| crystal | symmetry | theory | result |
|---|---|---|---|
| P-3m1 CaMg2Sb2(10-11) on Pm-3m BaSnO3(110) | - | ML-r2SCAN+rVV10 with HSE06 band edges | conduction offset (film less substrate) 1.75 eV |
| Ca3Zn2Ga | No. 164 | ML-r²SCAN | resistivity times mean free path along worst axis 14.7 ×10⁻¹⁶ Ω m² |